Properties predicted by machine learning for materials that may not exist (not calculations).

- Li2Lu2MoC6O (Fm-3m): ML-DFT-r2SCAN perceptual lightness L* 66.9